ML-r2SCAN+rVV10 gives Cs4InSbCl12 in P-1 an energy of formation of -1.8 eV/atom.

ML-r2SCAN+rVV10 predicts that Y₂Sc₂GeTeN₂ in P2 has an energy of formation of -1.6 eV/atom.

ML-r2SCAN gives Ca₂Cu₃Au in Fmmm an energy of formation of -0.3 eV/atom.

ML-r2SCAN gives Hf₂TiO₃ in P6̄2m an energy of formation of -2.8 eV/atom.